Compound	Space group	Method	Young's modulus E [GPa]
monoclinic CsCuU2As2O12	P21/c	ML-DFT-r2SCAN	53
triclinic Sn4Ge2I3O3F3	P1	ML-DFT-r2SCAN	19.1
orthorhombic NaCdAuTe2	Pccm	ML-r2SCAN+rVV10	20.9
trigonal BaMg(CrO4)2	P-3m1	ML-DFT-r2SCAN	73